Estimates from a network trained on simulations for real and hypothetical materials

When V_Te in Fr2Te3 [Cmc21, no. 36] is calculated with ML-HSE06 (remark: further charges may be stable), the (+1/0) level relative to the valence band maximum is 0.5 eV.
When V4SiGeO13 [R-3m, no. 166] is calculated with ML-r2SCAN, the ε_inf is 4.5.
We ran ML-r2SCAN on Rh3Cu9Sc3Zr [P4/m, no. 83] and found that its plasma energy ħω_p (r2SCAN) is 3.5 eV.
We ran ML-r2SCAN on In2NiBa6 (112) [P21/c, no. 14] and found that its surface energy γ is 0.4 J/m^2.